Surrogate-model predictions

{"formula": "zinc-blende boron nitride", "sg": "F-43m, #216", "case": "migration of the Na_B–V_B pair, net charge -5", "xc": "ML-r2SCAN meta-GGA", "migration barrier [eV]": 3.43}
{"formula": "monoclinic hafnia", "case": "copper–nitrogen complex (Cu_Hf–N_i)", "xc": "ML-HSE06 hybrid DFT", "remark": "shallow levels aren't counted", "double acceptor level (1-/2-) above E_v [eV]": 3.08}
{"formula": "rutile germania", "case": "niobium–vacancy complex (Nb_Ge–V_Ge)", "xc": "estimated HSE06 hybrid DFT", "remark": "shallow levels aren't counted", "donor level (1+/0) above E_v [eV]": 1.05}
{"formula": "anatase titanium dioxide", "sg": "I41/amd, #141", "case": "diffusion of interstitial chlorine, triply positive", "xc": "ML-predicted r2SCAN meta-GGA", "migration barrier [eV]": 1.45}
{"formula": "beta-silicon nitride", "sg": "P63/m, #176", "case": "lithium in an interstitial position next to vanadium in an interstitial position", "xc": "surrogate HSE06 hybrid DFT", "remark": "shallow levels aren't counted", "donor level (1+/0) above E_v [eV]": 3.74}
{"formula": "baddeleyite (zirconium dioxide)", "case": "titanium–carbon complex (Ti_Zr–C_i)", "xc": "ML-estimated HSE06 hybrid DFT", "binding energy of the complex (isolated defects minus complex) for (Ti_Zr-C_i)[2+] formed from Ti_Zr[0] + C_i[2+] [eV]": 1.02}
{"formula": "ZnTe", "sg": "F-43m", "case": "vanadium migration by the interstitial mechanism, zinc-blende, charge 0", "xc": "surrogate HSE06 hybrid DFT", "migration barrier [eV]": 1.03}
{"formula": "hafnon (hafnium silicate)", "case": "beryllium–selenium complex (Be_Hf–Se_O)", "xc": "ML-HSE06 hybrid DFT", "remark": "shallow levels aren't counted", "transition level (4+/2+) above E_v [eV]": 0.45}
{"formula": "fluorite-type cobalt disilicide", "sg": "Fm-3m, #225", "case": "migration of the K_Co–V_Co pair", "xc": "surrogate r2SCAN meta-GGA", "migration barrier [eV]": 2.78}
{"formula": "alpha-aluminum oxide", "case": "sulfur–nickel complex (S_O–Ni_i)", "xc": "estimated HSE06 hybrid DFT", "remark": "shallow levels aren't counted", "double donor level (2+/1+) below E_c [eV]": 5.08}
{"formula": "4H-silicon carbide", "case": "titanium–manganese complex (Ti_Si–Mn_i)", "xc": "ML-predicted HSE06 hybrid DFT", "binding energy of the complex (isolated defects minus complex) for (Ti_Si-Mn_i)[1+] formed from Ti_Si[0] + Mn_i[1+] [eV]": 0.79}
{"formula": "2H-MoS2", "sg": "P63/mmc", "case": "Nb on Mo's site next to Sb on Mo's site", "xc": "ML-HSE06 hybrid DFT", "remark": "shallow levels aren't counted", "double acceptor level (1-/2-) above E_v [eV]": 0.28}
{"formula": "gallium arsenide", "case": "lithium–oxygen complex (Li_i–O_i)", "xc": "ML-estimated HSE06 hybrid DFT", "binding energy of the complex (isolated defects minus complex) for (Li_i-O_i)[1+] formed from Li_i[1+] + O_i[0] [eV]": 0.26}
{"formula": "Ge", "sg": "Fd-3m", "case": "C migration by the interstitial mechanism, diamond-cubic, charge -2", "xc": "estimated r2SCAN meta-GGA", "migration barrier [eV]": 0.64}
{"formula": "wurtzite AlN", "sg": "P63mc", "case": "Li on Al's site next to interstitial N", "xc": "estimated HSE06 hybrid DFT", "binding energy of the complex (isolated defects minus complex) for (Li_Al-N_i)[2-] formed from Li_Al[2-] + N_i[0] [eV]": 0.86}
{"formula": "gallium nitride", "case": "manganese–manganese complex (Mn_Ga–Mn_Ga)", "xc": "estimated HSE06 hybrid DFT", "binding energy of the complex (isolated defects minus complex) for (Mn_Ga-Mn_Ga)[2+] formed from Mn_Ga[1+] + Mn_Ga[1+] [eV]": 0.15}
{"formula": "alpha-quartz silica", "case": "barium–sodium complex (Ba_Si–Na_i)", "xc": "ML-predicted HSE06 hybrid DFT", "binding energy of the complex (isolated defects minus complex) for (Ba_Si-Na_i)[0] formed from Ba_Si[1-] + Na_i[1+] [eV]": 1.92}
{"formula": "diamond cubic Si", "sg": "Fd-3m", "case": "Te on Si's site next to interstitial Mn", "xc": "estimated HSE06 hybrid DFT", "binding energy of the complex (isolated defects minus complex) for (Te_Si-Mn_i)[1+] formed from Te_Si[1+] + Mn_i[0] [eV]": 0.92}
{"formula": "carbon", "sg": "Fd-3m, #227", "case": "oxygen–zinc complex (O_C–Zn_C)", "xc": "ML-estimated HSE06 hybrid DFT", "binding energy of the complex (isolated defects minus complex) for (O_C-Zn_C)[1+] formed from O_C[1+] + Zn_C[0] [eV]": 4.57}
{"formula": "ZrSiO4", "sg": "I41/amd", "case": "Si on O's site next to a vacancy of Zr", "xc": "estimated HSE06 hybrid DFT", "binding energy of the complex (isolated defects minus complex) for (Si_O-V_Zr)[4+] formed from Si_O[6+] + V_Zr[2-] [eV]": 8.21}
{"formula": "cubic Y2O3", "sg": "Ia-3", "case": "Cl on O's site next to a vacancy of O", "xc": "ML-estimated HSE06 hybrid DFT", "binding energy of the complex (isolated defects minus complex) for (Cl_O-V_O)[3+] formed from Cl_O[1+] + V_O[2+] [eV]": 0}
{"formula": "indium phosphide", "case": "phosphorus–titanium complex (P_In–Ti_In)", "xc": "ML-predicted HSE06 hybrid DFT", "remark": "shallow levels aren't counted", "donor level (1+/0) above E_v [eV]": 1.14}
{"formula": "Ga2O3", "sg": "C2/m", "case": "He migration by the interstitial mechanism, β-phase, charge 0", "xc": "ML-predicted HSE06 hybrid DFT", "migration barrier [eV]": 0.44}
{"formula": "zinc oxide", "case": "carbon–zinc complex (C_i–Zn_i)", "xc": "estimated HSE06 hybrid DFT", "remark": "shallow levels aren't counted", "triple donor level (3+/2+) above E_v [eV]": 0.39}